Estimates from a network trained on simulations for materials that may not exist (not first-principles results)

[ML-DFT (r2SCAN)] ordered ScAl0.5In0.5Te0.5S0.5C (P-1): mean κ_lat at room temperature with no phonon–isotope scattering (r2SCAN phonon BTE) = 5.6 W m-1 K-1
[ML-HSE06 + spin-orbit coupling] ZnTe/Hg0.125Cd0.8125Mg0.0625S0.4375Se0.5625 heterojunction, pseudomorphic on In0.5Al0.5P(001) (remark: this method failed a lab check): conduction band discontinuity ΔEc (positive if higher in Hg0.125Cd0.8125Mg0.0625S0.4375Se0.5625) = -1.41 eV
[ML-r2SCAN+rVV10] rutile-structured GeO2(110)/Os(0001) interface (remark: this method failed a lab check): work of interfacial separation per unit area = 1.48 J m⁻²
[ML-DFT (r2SCAN)] a-SiO2/a-HfO2 (oxide layer: 50% Cs + 50% Tm) (remark: a learned potential made the glass; this method failed a lab check; the HfO2 is largely crystalline): Vt shift = -1.106 V
[ML-DFT (r2SCAN)] LaIrRh (Cm), (10-1)-oriented surface: work function φ = 3.26 eV
[ML-r2SCAN on a learned potential's paths] La2CoSnO6 (P2_1/c), La vacancy migration, ion charge: 1, path: the easiest: activation barrier for hopping = 2.86 eV
[an ML model of a dielectric-dependent hybrid + spin-orbit coupling] β-Al0.5Ga1.5O3/β-Al1.25Ga0.75O3 heterojunction, pseudomorphic on β-Al1.25In0.25Ga0.5O3(001) (remark: this method failed a lab check): conduction band discontinuity ΔEc (positive if higher in β-Al1.25Ga0.75O3) = 0.75 eV
[ML-r2SCAN+rVV10] melt-quenched amorphous Al2O3–BaO (66.7 mol% Al2O3, 33.3 mol% BaO) (remark: a learned potential made the glass): ΔEf = -3.26 eV atom⁻¹
[ML-DFT (r2SCAN)] a-SiO2/a-HfO2 (oxide layer: 75% Pm + 25% Gd) (remark: a learned potential made the glass; this method failed a lab check; the HfO2 is largely crystalline): Vt shift = -0.532 V
[ML-DFT (r2SCAN)] Ga3Zr/a-Al2O3, interfacial oxygen 7 nm⁻² (remark: a learned potential made the glass; this method failed a lab check): effective work function = 4.60 eV
[ML-DFT (r2SCAN)] Ba3TiO5 (R3m): mean κ_lat at room temperature with no phonon–isotope scattering (r2SCAN phonon BTE) = 1.30 W m-1 K-1
[ML-r2SCAN+rVV10] melt-quenched amorphous Si0.7B0.3O1.17N0.45 (remark: a learned potential made the glass): ΔEf = -2.24 eV atom⁻¹